Estimates, from a fitted model

For each compound: ML-estimated fundamental gap [eV]; ML-estimated thermal conductivity [W/mK]
Mg₀.₇₅Ba₀.₂₅O (P6₃mc, hexagonal) 5.38 4.4
YSI 3.68 2.3
VTl2CuS4 1.42 0.69
SrGa1.96Al0.04Te4 1.12 1.0
Na2MnSi2Se6 2.35 1.2
aluminum oxyfluoride (AlOF) (P4/nmm, tetragonal) 9.84 24
Hf₀.₃₃Ti₀.₆₇Se₂ 0.18 2.7
RbSnPO₄ 4.20 1.4
AgRb(TaS₄)₂ 1.70 1.2
Ba₃In₂Fe₂Se₉ 1.00 0.8
Pd0.95Pt0.05S2 (P-3m1) 0.68 41
RbTb1.92In0.08CuSe4 1.57 1.1
PdSe0.4S1.6 (Pbca) 0.73 23
LiIn(SeO₃)₂ 4.86 2.1
Na2Sn(PSe3)2 2.01 0.79
HgSc₂S₄ 1.68 2.1
CsCuBi₀.₄In₁.₆S₄ 1.61 0.59
Li₂Sn(HO)₆ 5.32 2.3
KV₀.₀₅Nb₀.₉₅Se₂ 1.01 2.9
GaSb0.84As0.16 0.64 10
Ga₀.₂In₀.₈LaMgSe₄ 2.15 0.9
Cs₂NaMgLiP₂ 1.57 0.8
NaSrCl₃ 7.34 1.2
LiCoP₃O₉ (P-6c2, hexagonal) 4.42 2.8